Estimated by a model fitted to DFT

| Crystal | System | Method | Binding energy (positive if they attract) (Sn_Hf(0) + Co_i(0) → Sn_Hf–Co_i(0)) [eV] |
|---|---|---|---|
| m-HfO₂ | Sn_Hf-Coᵢ associate | ML-estimated DFT-HSE06 | 0.31 |